Formula	Space group	Case	Functional	Remark	Result
orthorhombic Ag1 Cs1 Pu1 S3	Cmcm	-	ML-r2SCAN+rVV10	-	me* 7.6 mₑ
orthorhombic Cu1 Ga1 S1	Pmn2₁	-	ML-r²SCAN	-	incompressibility 79 GPa
TaNi₂Te₂ (2L)	-	-	ML-r2SCAN+rVV10	this method failed a lab check	energy per unit area required to separate the layers 0.371 J m-2
Cd(0001) on GeO2(100) (rutile structure)	-	-	ML-r2SCAN+rVV10	this method failed a lab check	reversible work per unit area to separate the interface into two free surfaces 0.50 J m-2
monoclinic Co7 Pt1 V2	Cc	(111̄) face	ML-RPBE	-	E_surf 2.22 J m-2
tetragonal Al1 In1 Mg1 Te4	I4̄	-	ML-r2SCAN and r2SCAN+rVV10	-	optical dielectric constant 7.06
trigonal Hf3 Hg1 Nd3 O14 Sb1	P3₁21	-	ML-r²SCAN	4f levels left out	predicted band gap Eg 2.97 eV
orthorhombic F1 H2 N1 Zn1	Pmm2	-	ML-HSE06	-	predicted band gap Eg 4.64 eV
monoclinic Cl16 Cs4 O7 Re4	P2₁/c	-	ML-r2SCAN+rVV10	-	me* 37 mₑ
hexagonal zirconium	P6₃/mmc	isolated Ru solute atom	ML-r²SCAN	-	solution energy relative to the elemental solute 0.43 eV
orthorhombic Hf2 O12 Si1 V2 Zr1	Pmm2	-	ML-r²SCAN	without LO-TO splitting	top zone-centre optical mode 895 cm-1
1L-PtS₂ supported on Co(101̄0)	-	-	ML-r2SCAN+rVV10 with HSE06 band edges	this method failed a lab check	n-SBH 1.31 eV
Ge₁₋ₓSnₓ (x = 0.0625)–Si₁₋ₓGeₓ (x = 0.6875) heterointerface (substrate: Si₀.₇₅Ge₀.₂₅(001))	-	-	ML-HSE06+SOC	this method failed a lab check	VBM of Ge₀.₉₃₇₅Sn₀.₀₆₂₅ relative to Si₀.₃₁₂₅Ge₀.₆₈₇₅ 0.47 eV
LiAlP₂Si₆ (2L)	-	-	ML-r2SCAN+rVV10	this method failed a lab check	energy per unit area required to separate the layers 0.324 J m-2
1L-HfS₂ supported on Ag(100)	-	-	ML-r2SCAN+rVV10	-	work per unit area to rigidly separate the interface 0.78 J m-2
orthorhombic Fe1 Rh2	Cmmm	(201) face	ML-r²SCAN	-	work function φ 4.89 eV
ScCu₂Ga/Si(111) contact, with F segregated at the interface	-	-	ML-r²SCAN	-	specific interface energy γi -1.04 J m-2
monoclinic As1 Au1 Se1	P2₁/c	-	ML-r2SCAN+rVV10	-	formation energy from the elements -0.07 eV atom⁻¹
tetragonal Sc1 Y2 Zn3	P4/mmm	-	ML-r²SCAN	-	intraband plasma frequency 3.87 eV
crystalline ScTa gate on HfSiO₄	-	-	ML-r²SCAN	a learned potential made the glass	unrelaxed Wad 3.45 J m-2
GeAsSe	C2/m	O on Se's site, in the growth that favours it most	ML-r2SCAN+rVV10 with HSE06 band edges	further charges may be stable	formation energy (EF = Eg/2) 0.96 eV
NbZn gate on ZrO₂	-	-	ML-r²SCAN	a learned potential made the glass; this method failed a lab check	effective workfunction Φ_eff 3.94 eV
Zn(0001) deposited on α-cristobalite-type SiO₂(101)	-	-	ML-r2SCAN+rVV10 with HSE06 band edges	-	n-SBH 3.63 eV
orthorhombic Cd1 H2 S2	Fdd2	(010) face	ML-r²SCAN	-	ionization potential (IP) 6.33 eV